Estimates for ideal, clean interfaces

ML-estimated r2SCAN+rVV10 predicts that rhombohedral Ti2O3(11-20)/hexagonal BaAg5(10-10) has a W_sep of 1.2 J m-2.

ML-estimated r2SCAN+rVV10 gives TiAl3-type NbGa3(001)/wurtzite-stannite Cu2HgSiS4(010) (remark: this method failed a lab check: work of separation) a W_sep of 1.2 J m-2.

ML-estimated r2SCAN+rVV10 predicts that F-43m TiNiSn(100) on Fd-3m ZnGa2O4(100) has a W_sep of 2.8 J m-2.

ML-estimated r2SCAN+rVV10 predicts that hexagonal close-packed Os(0001)/trigonal PtS2(0001) (remark: this method failed a lab check: work of separation) has a W_sep of 1.6 J m-2.

ML-estimated r2SCAN+rVV10 gives rhombohedral Ti5Al2C3(0001)/trigonal Ni2In3(0001) a W_sep of 3.2 J m-2.

ML-estimated r2SCAN+rVV10 gives rhombohedral NaYS2(0001)/yellow TlI(111) a W_sep of 0.5 J m-2.

ML-estimated r2SCAN+rVV10 predicts that tetragonal Sn(110)/tetragonal TiAl3(101) has a W_sep of 2.3 J m-2.

ML-estimated r2SCAN+rVV10 predicts that hexagonal YCu5(10-10)/tetragonal Sn(110) has a W_sep of 2.3 J m-2.

ML-estimated r2SCAN+rVV10 predicts that cubic Ge(110)/orthorhombic Sr3GeO(100) has a W_sep of 1.6 J m-2.

ML-estimated r2SCAN+rVV10 gives Pnma CaH2(001) on I41/amd GdVO4(110) a W_sep of 0.8 J m-2.

ML-estimated r2SCAN+rVV10 gives cubic Cu3TaSe4(110)/orthorhombic SrZrO3(001) a W_sep of 0.9 J m-2.

ML-estimated r2SCAN+rVV10 predicts that half-Heusler YNiSb(110)/tetragonal CuGaS2(110) has a W_sep of 1.5 J m-2.